Within ML-r2SCAN+rVV10 with HSE06 band edges, gold(001)/fluorite-type thorium dioxide (111) is found to have a Schottky barrier height for electrons of 3.19 eV.

Within ML-DD-RSH-CAM, Rb5V10O27F (Pca21) is found to have a predicted band gap of 5.55 eV.

Fm-3m RbF(100) on P2/c ScTaO4(11-1) was studied in ML-r2SCAN+rVV10 (remark: this method failed a lab check), where its work of separation per unit area equals 0.63 J m⁻².

Within ML-r2SCAN+rVV10, La₂₈H₃₀MnBr₆O₈S₂ (P1̄, #2) is found to have a bulk modulus B0 of 57 GPa.

Within ML-r2SCAN, the (131) surface of Be2InSi2Sb5 (P-1) is found to have a specific surface energy of 0.64 J m⁻².

Within ML-r2SCAN, Mn4FeCuGe2 (P-1) is found to have a heat of formation of -0.10 eV atom⁻¹.

a (0001)-oriented hafnium diselenide surface (P3̄m1, #164) (from the bulk band edges) was studied in ML-r2SCAN+rVV10, where its E_vac − E_VBM equals 5.87 eV.

Ti₂BrCl₆ (Pmmn, #59) was studied in ML-r2SCAN+U+rVV10, where its heat of formation equals -1.72 eV atom⁻¹.